Surrogate-model predictions for materials that may not exist (not simulated directly).

[ML-r²SCAN with HSE06 band edges] AlGaAs2(110) with a V3Si overlayer (remark: this method failed a lab check): p-type Schottky barrier = 0.98 eV
[ML-r²SCAN with HSE06 band edges] ZrW2 on BAs(001) (remark: this method failed a lab check): p-type Schottky barrier = 0.75 eV
[ML-r²SCAN with HSE06 band edges] ZnSe(001) with a ZrNi3 overlayer (remark: this method failed a lab check): p-type Schottky barrier = 1.34 eV
[ML-r²SCAN with HSE06 band edges] Si(001) with an YCu2 overlayer (remark: this method failed a lab check): p-type Schottky barrier = 0.95 eV
[ML-r²SCAN with HSE06 band edges] Si(001) with an AuCu3 overlayer, with Se segregated at the interface (remark: this method failed a lab check): p-type Schottky barrier = 0.72 eV
[ML-r²SCAN with HSE06 band edges] Ti3Ga on O-terminated diamond(001) (remark: this method failed a lab check): p-type Schottky barrier = 2.26 eV
[ML-r²SCAN with HSE06 band edges] CuTe on β-Ga2O3(100) (remark: this method failed a lab check): p-type Schottky barrier = 3.40 eV
[ML-r²SCAN with HSE06 band edges] GaN(000-1) with a CuAl2 overlayer (remark: this method failed a lab check): p-type Schottky barrier = 2.77 eV